# Surrogate-model predictions for possibly hypothetical materials (not simulated directly)

Calculations on CaF2 (space group Pa-3) with ML-HSE yield an optical permittivity ε_opt of 2.21.
With ML-GW (G₀W₀@r2SCAN), we obtain for LaVO4 (space group P-31c) an estimated band gap Eg of 5.64 eV.
Calculations on the (0001) surface of RuBiTe (space group R-3m) with ML-r2SCAN+rVV10 yield a surface energy of 0.25 J/m2.
With ML-HSE, we obtain for Al incorporated on the Si sublattice (AlSi) in Ba3Ca2Si2N6 (space group C2/c) (remark: further charges may be stable) a (0/-1) thermodynamic transition level above the valence band edge of 0.47 eV.
Calculations on ZrPtRh (space group P-6m2) with ML-GGA-PBEsol yield a formation energy per atom of -0.82 eV/atom.
Calculations on amorphous 67.4HfO2-25.7ZrO2-7B2O3 (mol%) with ML-r2SCAN+rVV10 (remark: a learned potential made the glass) yield a formation energy of -3.59 eV/atom.
With ML-r²SCAN, we obtain for a single Cu ↔ Co site swap in Co2Cu8Au (space group C2/m) (charge: 0) a total energy change on exchanging the positions of two nearby atoms of -0.13 eV.
With ML-r²SCAN, we obtain for the (1 0 -2) facet of NbNi2S3 (space group P2_1/m) a surface energy of 0.17 J/m2.
With ML-HSE, we obtain for C7H7LiO4 (space group P21/c) an estimated band gap Eg of 4.14 eV.
With ML-r2SCAN+rVV10 with HSE06 band edges, we obtain for Ba (110) bonded to LiCl (110) an n-SBH of 1.85 eV.
Calculations on the CdS/ZnTe interface (substrate: InP(001)) with ML-HSE06 + spin-orbit coupling (remark: this method failed a lab check) yield a valence band discontinuity ΔEv (positive if higher in CdS) of -1.50 eV.
With ML-r²SCAN, we obtain for BaCoSn (space group Pnma) an estimated band gap Eg of 0.00 eV.
With ML-r²SCAN, we obtain for (Al,Ga)Ox-inserted amorphous SiO2/HfO2 (inserted cations: 50% Al, 50% Ga) (remark: a learned potential made the glass; this method failed a lab check; the HfO2 is largely crystalline) a Vt shift of 0.166 V.
Calculations on Rb3Au3In (space group R3m) with ML-r²SCAN yield a Drude plasma energy ħΩ_p of 2.20 eV.
With ML-r2SCAN+rVV10, we obtain for NaCd2GaSe2S2 (space group Cm) (at 300 K) a κ_lat without phonon-isotope scattering of 1.52 W/(m K).
Calculations on a tetragonal Sn (110)/cubic BaSnO3 (100) junction with ML-r2SCAN+rVV10 (remark: this method failed a lab check) yield a separation work of 1.17 J/m2.
Calculations on Fe on Al's site in Ga3AlN4 (space group Pm) with an ML model of the study of a defect (r2SCAN, against HSE06's band edges) (remark: further charges may be stable) yield a defect formation energy (DFE) with EF at the center of the band gap, under defect-favoring growth conditions of 1.40 eV.
Calculations on SrRuF6 (space group C2/m) with ML-r2SCAN+rVV10 yield an effective mass of a hole (m*h) of 17.3 m_e.
Calculations on Rh2GeVO6 (space group R3) with ML-r2SCAN+U yield an effective mass of a hole (m*h) of 5.6 m_e.
Calculations on Ni3Pt6Se16 (space group R-3m) with ML-HSE yield an estimated band gap Eg of 0.00 eV.
Calculations on MgZn7Se4O4 (space group P-1) with ML-r2SCAN, quasi-harmonic to first order yield a r2SCAN-calculated average linear thermal expansivity at T = 300 K of 6.6 ×10⁻⁶ K⁻¹.
Calculations on the (0 1 0) facet of Cd2ZnTe2Se (space group Cm) (from the bulk band edges) with ML-HSE yield an ionization potential (IP) of 5.79 eV.
Calculations on the (110) surface of NdCu4Al8 (space group I4/mmm) with ML-r²SCAN yield an electron work function of 3.85 eV.
With ML-r²SCAN, we obtain for Al8Cu6Bi16Ru3 (space group Amm2) an estimated band gap Eg of 0.00 eV.